Estimated by a model fitted to DFT

Q: What does estimated r²SCAN+rVV10 give for orthorhombic LaOS (110) grown on cubic Xe (100)?
A: The work of separation is 0.17 J/m².